Rough figures, taken from calculations and perturbed at random

formula & space group & case & method & remark & result \\
\hline
monoclinic gallium oxide & - & Va_O-N_O associate & approximate HSE06 & - & Eb for (N_O–Va_O)^-1 from N_O^-1 + Va_O^0 (> 0 is attractive) 0.31 eV \\
diamond-cubic germanium & Fd-3m & Sn_Ge-Bi_Ge associate & approximate HSE06 & - & Eb for neutral defects (> 0 is attractive) -0.72 eV \\
zincblende gallium phosphide & F-43m & Va_Ga-S_P associate & approximate HSE06 & v_Ga can rearrange into a lower defect & Eb for (S_P–Va_Ga)^-1 from S_P^+1 + Va_Ga^-2 (> 0 is attractive) 1.39 eV \\
cubic Y2O3 & Ia-3 & Hf on Y's site next to a vacancy of O & approximate HSE06 & - & Eb for neutral defects (> 0 is attractive) 0.21 eV \\
hafnium oxide & Pca2_1 & Sr_Hf-Mg_Hf associate & approximate HSE06 & the host may rearrange around Mg_Hf–Sr_Hf(0); the host may rearrange around Mg_Hf(0) & Eb for neutral defects (> 0 is attractive) 2.27 eV \\
HfZrO4 & Pc & La on Zr's site next to N on O's site, an ordered alloy & approximate HSE06 & - & Eb for (La_Zr–N_O)^+1 from La_Zr^-1 + N_O^+2 (> 0 is attractive) 0.62 eV \\
alpha-Al2O3 & R-3c & La on Al's site next to Y on Al's site & approximate HSE06 & - & Eb for EF = Ev + Eg/2 (> 0 is attractive) 0.62 eV \\
cubic gallium arsenide & - & Va_As-Sn_Ga associate & approximate HSE06 & Sn_Ga–v_As can rearrange into a lower defect; v_As can rearrange into a lower defect & Eb for neutral defects (> 0 is attractive) 2.31 eV \\
calcium fluoride & Fm-3m & F_i-O_F associate & approximate HSE06 & O_F–F_i(-2) is lower with its parts further apart & Eb for (O_F–F_i)^-2 from O_F^-1 + F_i^-1 (> 0 is attractive) -0.38 eV \\
zincblende boron arsenide & - & Va_B-Si_As associate & approximate HSE06 & - & Eb for EF = Ev + Eg/2 (> 0 is attractive) 0.48 eV \\
zincblende SiGe & - & H_i-B_Ge associate, an ordered alloy & approximate HSE06 & - & Eb for EF = Ev + Eg/2 (> 0 is attractive) 0.37 eV \\
IGZO & P2/m & Va_Ga-Li_Zn associate, an ordered alloy & approximate HSE06 & Li_Zn–v_Ga(0) can rearrange into a lower defect; Li_Zn–v_Ga can rearrange into a lower defect; the host may rearrange around v_Ga(0); v_Ga can rearrange into a lower defect & Eb for neutral defects (> 0 is attractive) 1.71 eV \\
α-SnO & P4/nmm & K on Sn's site next to interstitial H & approximate HSE06 & - & Eb for neutral defects (> 0 is attractive) 1.22 eV \\
α-quartz silica & P3_221 & O_i-Zr_Si associate & approximate HSE06 & - & Eb for (Zr_Si–O_i)^+1 from Zr_Si^0 + O_i^+1 (> 0 is attractive) 0.94 eV \\
2H-tungsten diselenide & P6_3/mmc & Mo_W-Cl_Se associate & approximate HSE06 & - & Eb for (Cl_Se–Mo_W)^0 from Cl_Se^0 + Mo_W^0 (> 0 is attractive) 0.28 eV \\
α-gallium nitride & - & Sc_Ga-S_N associate & approximate HSE06 & - & Eb for neutral defects (> 0 is attractive) 0.21 eV \\
β-silicon nitride & - & Va_Si-Va_N associate & approximate HSE06 & v_Si can rearrange into a lower defect & Eb for (Va_N–Va_Si)^-1 from Va_N^+1 + Va_Si^-2 (> 0 is attractive) 4.31 eV \\
wurtzite zinc oxide & - & Mg_Zn-Ag_Zn associate & approximate HSE06 & - & Eb for (Ag_Zn–Mg_Zn)^0 from Ag_Zn^0 + Mg_Zn^0 (> 0 is attractive) 0.02 eV \\
hafnon (hafnium silicate) & - & Va_Hf-Si_Hf associate & approximate HSE06 & - & Eb for (Si_Hf–Va_Hf)^0 from Si_Hf^0 + Va_Hf^0 (> 0 is attractive) 1.75 eV \\
rhombohedral perovskite lanthanum aluminate & - & Mg_Al-Ca_La associate & approximate HSE06 & - & Eb for (Ca_La–Mg_Al)^0 from Ca_La^0 + Mg_Al^0 (> 0 is attractive) 0.71 eV \\
4H-silicon carbide & - & C_Si-As_Si associate & approximate HSE06 & - & Eb for p-type limit, EF = Ev (> 0 is attractive) -0.15 eV \\
zincblende gallium antimonide & - & H_i-Ga_Sb associate & approximate HSE06 & Ga_Sb(0) may not be converged & Eb for neutral defects (> 0 is attractive) 2.04 eV \\
diamond cubic Si & Fd-3m & Sb on Si's site next to Te on Si's site & approximate HSE06 & - & Eb for (Sb_Si–Te_Si)^+2 from Sb_Si^+1 + Te_Si^+1 (> 0 is attractive) -0.84 eV \\
molybdenite (molybdenum disulfide) & P6_3/mmc & Se_S-F_S associate & approximate HSE06 & F_S–Se_S(0) has its parts in two layers & Eb for neutral defects (> 0 is attractive) 0.09 eV \\